Calculated results with some random noise added

Within approximate HSE06, the Y_Al–Ge_Al center in alpha-Al2O3 (space group R-3c, #167) is found to have a transition level above valence band (+1/-1) of 5.47 eV.
Within approximate HSE06, the Ta_Hf–N_O center in ferroelectric orthorhombic HfO2 (remark: some electrons of N_O–Ta_Hf(-3) may be the host's own) is found to have a binding energy (positive if they attract) (N_O(-1) + Ta_Hf(-2) → N_O–Ta_Hf(-3)) of -0.43 eV.